{"formula": "ScAsS3", "sg": "Pnma", "case": "Se on As's site", "xc": "ML-DFT-HSE06", "remark": "further charges may be stable", "(0/−) acceptor level above the valence band [eV]": 0.97}
{"formula": "Bi2As3Ir3Se6", "sg": "I422", "case": "Ir vacancy", "xc": "ML-r2SCAN with HSE06 band edges", "remark": "further charges may be stable", "(0/−) acceptor level above the valence band [eV]": 0.40}